Machine-learning estimates, not calculations

ML-estimated r2SCAN+rVV10 predicts that HoHg (110) deposited on Bi$_2$GeO$_5$ (100) (remark: this method failed a lab check: work of separation) has a work of separation of 2.66 J/m².
ML-estimated r2SCAN+rVV10 predicts that monoclinic Al$_2$O$_3$ (100) deposited on Cu$_3$TaSe$_4$ (100) has a work of separation of 0.53 J/m².
ML-estimated r2SCAN+rVV10 gives HoRh (100) deposited on triclinic HfZrO$_4$ (101) [baddeleyite (-101)] (remark: this method failed a lab check: work of separation) a work of separation of 2.19 J/m².
ML-estimated r2SCAN+rVV10 predicts that ThOS (001) deposited on AlP (100) has a work of separation of 1.06 J/m².
ML-estimated r2SCAN+rVV10 gives SrCaSi (100) deposited on AlN (10$\bar{1}$0) a work of separation of 1.61 J/m².
ML-estimated r2SCAN+rVV10 predicts that Pm-3m BaMoO3(100) on I-43m Ca4Al6O13(100) (remark: this method failed a lab check: work of separation) has a work of separation of 1.37 J/m².
ML-estimated r2SCAN+rVV10 gives Y$_2$C (10$\bar{1}$4) deposited on SnO$_2$ (110) (remark: this method failed a lab check: work of separation) a work of separation of 3.02 J/m².
ML-estimated r2SCAN+rVV10 gives FeSn (20$\bar{2}$1) deposited on Nb$_3$Ge (100) a work of separation of 3.16 J/m².
ML-estimated r2SCAN+rVV10 gives Ia-3 Pr2O3(110) on Pnnm OsSb2(110) a work of separation of 1 J/m².
ML-estimated r2SCAN+rVV10 predicts that Ba$_2$Nb$_5$O$_9$ (001) deposited on AuI (001) (remark: this method failed a lab check: work of separation) has a work of separation of 0.83 J/m².
ML-estimated r2SCAN+rVV10 gives Fm-3m NbC(100) on Pbam Ti9Se2(010) a work of separation of 2.33 J/m².
ML-estimated r2SCAN+rVV10 gives Pt$_3$Te$_4$ (0001) deposited on Dy (10$\bar{1}$0) a work of separation of 2.15 J/m².
ML-estimated r2SCAN+rVV10 predicts that LaMg (110) deposited on Ru$_5$Si$_3$ (110) has a work of separation of 3.45 J/m².
ML-estimated r2SCAN+rVV10 gives NiSi (001) deposited on PmPo (100) a work of separation of 1.67 J/m².
ML-estimated r2SCAN+rVV10 gives V$_3$Si (110) deposited on TaC (100) a work of separation of 3.67 J/m².
ML-estimated r2SCAN+rVV10 gives Pt$_2$Si$_3$ (10$\bar{1}$0) deposited on La$_2$BiO$_2$ (101) a work of separation of 1.73 J/m².